Estimates for ideal, clean interfaces

At the surrogate r²SCAN+rVV10 level, P63/mmc Ti3Al(10-10) on Fm-3m Mg2Sn(111) (remark: this method failed a lab check: work of separation) shows a work of interfacial separation of 1.96 J/m^2.
At the surrogate r²SCAN+rVV10 level, a Ni3S2(21-31)/SrPd5(0001) junction shows a work of interfacial separation of 2.19 J/m^2.
At the surrogate r²SCAN+rVV10 level, Pm-3n W(111) on P-3m1 SrZn2P2(0001) (remark: this method failed a lab check: work of separation) shows a work of interfacial separation of 3.38 J/m^2.
According to surrogate r²SCAN+rVV10, Fd-3m LaRh2(110) on Fm-3m Ag(111) has a work of interfacial separation of 2.35 J/m^2.
At the surrogate r²SCAN+rVV10 level, a CdSnP2(101)/HfSiO4(100) junction shows a work of interfacial separation of 0.66 J/m^2.
According to surrogate r²SCAN+rVV10, a Hf2Si(211)/RbSmS2(0001) junction (remark: this method failed a lab check: work of separation) has a work of interfacial separation of 0.32 J/m^2.
At the surrogate r²SCAN+rVV10 level, a TiSi(210)/TeO2(100) junction (remark: this method failed a lab check: work of separation) shows a work of interfacial separation of 1.24 J/m^2.
According to surrogate r²SCAN+rVV10, P63/mmc Zn(0001) on I-42d ZnSnSb2(110) (remark: this method failed a lab check: work of separation) has a work of interfacial separation of 0.87 J/m^2.
At the surrogate r²SCAN+rVV10 level, Fm-3m YH2(111) on Pm-3m Ni3Ge(111) shows a work of interfacial separation of 2.46 J/m^2.
At the surrogate r²SCAN+rVV10 level, a LaZn(110)/Sr(10-10) junction shows a work of interfacial separation of 1.08 J/m^2.
At the surrogate r²SCAN+rVV10 level, Pd(111) on top of Sr-terminated SrZrO3(010) (remark: this method failed a lab check: a work of adhesion's change between two substrates) shows a work of separation (WoS) of 1.21 J/m^2.
At the surrogate r²SCAN+rVV10 level, a Zr3Te(100)/AlP(110) junction (remark: this method failed a lab check: work of separation) shows a work of interfacial separation of 2.13 J/m^2.
At the surrogate r²SCAN+rVV10 level, Ta(110) on top of baddeleyite-structured HfO2(111) (remark: this method failed a lab check: a work of adhesion's change between two substrates) shows a work of separation (WoS) of 2.26 J/m^2.
At the surrogate r²SCAN+rVV10 level, Pt(111) on IrO2(100) (rutile structure) (remark: this method has passed no lab check, and failed one on pairs that react) shows a work of separation (WoS) of 2.5 J/m^2.
At the surrogate r²SCAN+rVV10 level, a PtSe2(0001)/cubic ZnS(111)A junction (remark: this method failed a lab check: work of separation) shows a work of interfacial separation of 0.4 J/m^2.
At the surrogate r²SCAN+rVV10 level, a CoSi(110)/LaYO3(001) junction (remark: this method failed a lab check: work of separation) shows a work of interfacial separation of 1.82 J/m^2.